crystal; space group; method; interband ε2 (5 eV)
Hf₂AgN (hafnium silver nitride); Cmcm; ML-DFT-r2SCAN; 6.6
Zr3TiAl6W2; P1; ML-DFT-r2SCAN; 11
YPt₂Zn₄ intermetallic; P4₂/mnm; ML-DFT-r2SCAN; 6.2
Ca₂Cr intermetallic; P6̄2m; ML-DFT-r2SCAN; 2.7
Sc3In2Bi2; P-1; ML-DFT-r2SCAN; 9
PdRbZnNi intermetallic; F4̄3m; ML-DFT-r2SCAN; 2.6
ZrGa₂ intermetallic; P6/mmm; ML-DFT-r2SCAN; 13
BaTi₂In₂ intermetallic; P4/nmm; ML-DFT-r2SCAN; 5.9
Ba₂Re₂Pt₂N (barium rhenium platinum nitride); C2/m; ML-DFT-r2SCAN; 6.6
FeTaVIr; F-43m; ML-DFT-r2SCAN; 14
InRhCuGe; F-43m; ML-DFT-r2SCAN; 10
Mo₄Al₃ intermetallic; I4/mmm; ML-DFT-r2SCAN; 13